# Surrogate-model predictions for known or invented materials

Calculations on orthorhombic Y4Ge3 (Pbam) with ML-r2SCAN meta-GGA yield a formation energy of -0.97 eV per atom.
With ML-HSE06 hybrid DFT, we obtain for orthorhombic Li6Pu4Ti7Ge6O37 (Pccm) a predicted band gap of 3.05 eV.
With ML-HSE06 hybrid DFT, we obtain for Fr6ScSb3 (P21/m) a predicted band gap of 0.99 eV.
With ML-r2SCAN meta-GGA, we obtain for monoclinic Sc3Re2Ga4 (C2/c) a formation energy of -0.50 eV per atom.
With ML-r2SCAN+rVV10 with HSE06 band edges, we obtain for Ibam SiS2(110) on R32 Ga7Te10(01-12) a valence offset (film less substrate) of -1.94 eV.
With ML-r2SCAN meta-GGA, we obtain for orthorhombic thallium cadmium triiodide (TlCdI3) (Pnma) an electronic permittivity of 5.56.
With ML-r2SCAN meta-GGA, we obtain for tetragonal Ti3Re2Ni(001) (P4/mmm) an adsorption energy of C by r2SCAN of 0.12 eV.
Calculations on a-Nb0.36Ti0.35W0.29O2.47 with ML-r2SCAN with HSE06's shift (remark: a learned potential made the glass; this method failed a lab check) yield a predicted Tauc gap of 4.03 eV.
With ML-r2SCAN meta-GGA, we obtain for La2Al5B4 (Fmmm) a plasma frequency of 3.53 eV.
Calculations on tetragonal Sr3In2O5Cl2 (P4/nmm) with ML-r2SCAN meta-GGA yield a bulk modulus of 73 GPa.
With ML-r2SCAN with HSE06's shift, we obtain for a-Ta0.48Ga0.29Ge0.09Se0.14 (remark: a learned potential made the glass; this method failed a lab check) a predicted Tauc gap of 2.42 eV.
With ML-r2SCAN+rVV10, we obtain for a dilute Ba solute in Ni (R-3m) a heat of solution from its element of 4.89 eV.